Read every value below as a machine-learned estimate of what the stated method would give, not as a calculation or measurement. Some random noise has been added.

Entry for a Re_Ge-B_i pair in α-Ge: ML-predicted HSE06 hybrid DFT E_bind (neutral pair from neutral constituents, energy cost of separating the pair) = 2.39 eV.
At the ML-predicted HSE06 hybrid DFT level, the pairing energy for neutral defects (positive means attraction) for a pair made of interstitial Sc and a Sr-for-Si substitution in zinc blende SiGe (F-43m, #216, ordered alloy phase) is 2.5 eV.
Evaluating the association energy (neutral defects, isolated defects minus complex) for the Pd-Sc pair (Pd(i)–Sc(Si)) in zinc-blende SiGe (chemically ordered alloy) with ML-predicted HSE06 hybrid DFT gives about 1.85 eV.
With the ML-predicted HSE06 hybrid DFT functional, the attachment energy (one extra neutral interstitial joining a neutral cluster, positive if bound) for a vacant site bordered by four Be in substitutional positions in diamond cubic Si (No. 227) with interstitial Zr attached works out to 2.4 eV.
The ML-predicted HSE06 hybrid DFT data give the binding energy for neutral defects (energy cost of separating the pair) for Pd on Ge's site next to interstitial Sc in zinc-blende SiGe (F-43m, an ordered alloy) as 2.57 eV.
